Predictions of a model fitted to DFT for known or invented materials (not first-principles results)

ML-r²SCAN with HSE06's shift run on non-crystalline Na–Al–B–O (25 at.% Na, 20.5 at.% Al, 4.5 at.% B and 50 at.% O) (remark: a learned potential made the glass; this method failed a lab check) finished: predicted optical gap E_opt from Tauc extrapolation = 4.69 eV
ML-r²SCAN with HSE06's shift run on non-crystalline NiWSbTe (atomic ratio Ni:W:Sb:Te = 19:9:33:39) (remark: a learned potential made the glass; this method failed a lab check) finished: predicted optical gap E_opt from Tauc extrapolation = 1.01 eV